According to ML-hybrid DFT (HSE06), Mg6CrVO8 in P4/mmm has a predicted bandgap of 0.44 eV. According to ML-DFT (r2SCAN), orthorhombic caesium perchlorate has an incompressibility of 15.5 GPa. According to ML-hybrid DFT (HSE06), LaBiCu2O2Te2 in P4mm has a predicted bandgap of 0.69 eV. According to ML-r2SCAN+U, LuMnF7 in P21/c has an electron effective mass of 9.0 m₀. According to ML-r2SCAN with HSE06's shift, non-crystalline Ge8P4S50Se38 (remark: a learned potential made the glass; this method failed a lab check) has a predicted E_Tauc of 1.96 eV. According to an ML model of a dielectric-dependent hybrid + spin-orbit coupling, the junction between KNb0.5Ta0.5O3 and PbSn0.5Zr0.5O3 on Ba0.5Pb0.5HfO3(001) (remark: this method failed a lab check) has a valence-band edge of KTa0.5Nb0.5O3 above that of PbZr0.5Sn0.5O3 of -0.35 eV. According to ML-r2SCAN with HSE06's shift, amorphous Te49Zr32Si19 oxide (remark: a learned potential made the glass; this method failed a lab check) has a predicted E_Tauc of 3.94 eV. At the ML-DFT (r2SCAN) level, Y4IrAg in F-43m shows a free-carrier plasma frequency of 1.30 eV. At the ML-DFT (r2SCAN) level, Sr2NdCu2VO8 in I4/mcm shows an electron effective mass of 1.27 m₀. At the ML-r2SCAN with hybrid band edges level, the a-Al0.5Sm0.5O1.09N0.27–4H-SiC interface (remark: a learned potential made the glass; this method failed a lab check; 4f levels left out) shows a conduction band discontinuity (Al0.5Sm0.5O1.09N0.27 relative to 4H-SiC) of 0.41 eV. At the ML-DD-RSH-CAM level, Sb on Sn's site in SrSnO3 in Pnma (remark: further charges may be stable) shows a (0/+) donor level above the valence band of 4.87 eV. At the ML-r2SCAN and r2SCAN+rVV10 level, BaY2S4 in Pnma shows an optical dielectric constant of 5.43. According to ML-DFT (r2SCAN), ScAu3Te3 in R-3 has an electron effective mass of 0.51 m₀. According to ML-r2SCAN+rVV10, K2ScCuP2 in P-4m2 has an incompressibility of 38.3 GPa. According to ML-r2SCAN+rVV10, the (0001) facet of Sc2SbI2 in R-3m has a γ_surf of 0.13 J m-2. According to an ML model of a learned potential, non-crystalline Al2O3-Y2O3-Ta2O5-SiO2 (26.4 mol% Y2O3, 14.2 mol% Ta2O5 and 11.3 mol% SiO2, balance Al2O3) has a mass per unit volume of 4.60 g cm⁻³. At the ML-DFT (r2SCAN) level, MgGaScSe4 in P1 shows an electronic part of the relative permittivity at the r²SCAN level of 6.57. According to ML-r2SCAN, quasi-harmonic to first order, Ba2CdSb3Mo3N6O12 in P-1 has a r²SCAN orientation-averaged coefficient of linear thermal expansion at room temperature of 9.6 ppm/K. At the ML-DFT (r2SCAN) level, Hf8Si in I4/mmm shows a shear modulus of 51 GPa. At the ML-hybrid DFT (HSE06) level, ordered Ba0.25Ca0.75ZrO3 in Cc shows an optical dielectric constant of 3.99. According to ML-DFT (r2SCAN), the (010) surface of K2BeF4 in Pnma (from the bulk band edges) has an IP of 8.49 eV. At the ML-r2SCAN+rVV10 with HSE06 band edges level, 1L PtTe2 supported on Pt(100) (remark: this method failed a lab check) shows an E_c − E_F at the interface of 1.00 eV. According to ML-DFT (r2SCAN), the (001) facet of Ca5P4 in Cmce has an IP of 2.55 eV. According to ML-r2SCAN+U, Ba2CoNpO6 in Fm-3m has a shear modulus of 60 GPa.